Surrogate-model predictions

surrogate r2SCAN+rVV10 run on TiPtSn(100) (F-43m) covered by NbN(100) (Fm-3m) (remark: this method failed a lab check: work of separation) finished: work of separation W_sep = 1.83 J/m²
surrogate r2SCAN+rVV10 run on ErMg(100) (Pm-3m) covered by Rh(110) (Fm-3m) finished: work of separation W_sep = 4.87 J/m²
surrogate r2SCAN+rVV10 run on P6/mmm TiB2(10-11) on Fd-3m Ti2C(110) finished: work of separation W_sep = 4.42 J/m²
surrogate r2SCAN+rVV10 run on ZrO2(110) (Fm-3m) covered by Rb2PbCl6(110) (Fm-3m) finished: work of separation W_sep = 0.44 J/m²
surrogate r2SCAN+rVV10 run on CuInS2(101) (I-42d) covered by ScGe(001) (Cmcm) (remark: this method failed a lab check: work of separation) finished: work of separation W_sep = 1.46 J/m²
surrogate r2SCAN+rVV10 run on Ba2ZnAs2(010) (Ibam) covered by Ca4Sb2O(001) (I4/mmm) finished: work of separation W_sep = 0.9 J/m²
surrogate r2SCAN+rVV10 run on NaInSe2(10-11) (R-3m) covered by VTc(111) (Pm-3m) (remark: this method failed a lab check: work of separation) finished: work of separation W_sep = 2.24 J/m²
surrogate r2SCAN+rVV10 run on Li2ZrF6(10-10) (P-31m) covered by TeO2(101) (P41212) finished: work of separation W_sep = 0.44 J/m²
surrogate r2SCAN+rVV10 run on Pm-3m ScRh3(111) on Pm-3m HoTl(110) finished: work of separation W_sep = 3.26 J/m²
surrogate r2SCAN+rVV10 run on Ni(111)/BaF2(110) interface (remark: this method failed a lab check: a work of adhesion's change between two substrates) finished: work of separation W_sep = 0.51 J/m²
surrogate r2SCAN+rVV10 run on Pm-3m SrTiO3(100) on Pnma ThSe2(100) finished: work of separation W_sep = 0.43 J/m²
surrogate r2SCAN+rVV10 run on Pb(111)/WSi2(101) interface (remark: this method has passed no lab check, and failed one on pairs that react) finished: work of separation W_sep = 1.45 J/m²